These calculated values have been blurred a little, so none is exact.

Approximate r²SCAN with HSE06 band edges Schottky barrier Φ_p for an Y₅Ge₃ contact to AlGaN₂(0001) (remark: this method failed its lab check): 3.8 eV.
For the Schottky barrier Φ_p of an Y₃Au₂ contact to Ge(110) (remark: this method failed its lab check), approximate r²SCAN with HSE06 band edges yields 0.20 eV.
The short answer is that the approximate r²SCAN+rVV10 with HSE06 band edges Schottky barrier Φ_p for Ti₉Se₂(010) on SrN₂O₆(100) (remark: this method failed a lab check: a barrier's change between two metals on one substrate) is about 5.25 eV.
The value we adopt for the approximate r²SCAN with HSE06 band edges Schottky barrier Φ_p of a ReSi contact to ZnO(0001̄) (remark: this method failed its lab check) is 1.1 eV.
